README: all listed values are machine-learned estimates of what the stated method would give and should not be cited as calculations or measurements. Some random noise has been added.

[surrogate r2SCAN+rVV10] The relaxed separation energy per unit area for a layer of W(110) on a substrate of TaN-ended TaN(10-11) (tungsten carbide structure) with Mg impurities at 1.2e15 cm⁻² sandwiched between them (remark: this method has passed no lab check, and failed one on pairs that react) is 3.1 J/m².
The relaxed work of adhesion that surrogate r2SCAN assigns to an overlayer of V(110) on K-ended KMgF3(001) (cubic perovskite structure) with N at an areal density of 9.6 nm^-2 at the buried interface (remark: not checked against measurements) is about 0.5 J/m2.
Surrogate r2SCAN film-substrate work of separation (including relaxation, with the impurity remaining on the surface where it is more stable) for a film of Cu(111) on orthorhombic perovskite-type LaGaO3(100) with 0.27 ML of Mg at the interface (remark: not checked against measurements): 1.2 J/m².
Within surrogate r2SCAN, the interfacial work of separation (both surfaces relaxed, impurity retained by the one that binds it more strongly) for the Co(0001)/CrB-type VB(111) junction incorporating 14.3 atoms of N per square nanometre (remark: not checked against measurements) comes to 2.64 J/m2.
